Neural-network predictions for known or invented materials

Ag2PuCs2S4 (space group C2/m) was studied in ML-DFT-HSE06, where its predicted band gap equals 1.09 eV. Within ML-DD-r²SCANH with spin-orbit coupling, W2MoSe6 (space group Cmcm) is found to have a predicted band gap of 1.40 eV. VHf10Sb5 (space group I422) was studied in ML-DFT-HSE06, where its predicted band gap equals 0.00 eV. Within ML-GW (G₀W₀@HSE06), Sn2Hg2NAs3 (space group C2) is found to have a predicted band gap of 0.04 eV. Within ML-DFT-HSE06, MnCuClO6 (space group P42nm) is found to have a predicted band gap of 1.13 eV. SbZrGaO6 (space group Aem2) was studied in ML-DFT-HSE06, where its predicted band gap equals 4.00 eV. AlPO3 (space group R-3) was studied in ML-G0W0 with spin-orbit coupling, where its predicted band gap equals 7.64 eV. Al4Pd4Ti (space group I4/mmm) was studied in ML-DFT-HSE06, where its predicted band gap equals 0.00 eV. CoTa5 (space group Cmmm) was studied in ML-DFT-HSE06, where its predicted band gap equals 0.00 eV. Within ML-DFT-HSE06, BiGdRbCs3Br10 (space group C2) is found to have a predicted band gap of 4.52 eV. TiCaSe3 (space group P21/c) was studied in ML-DFT-HSE06, where its predicted band gap equals 0.93 eV. Within ML-DFT-HSE06, Sr2InNbTi2O10 (space group P21/c) is found to have a predicted band gap of 4.23 eV.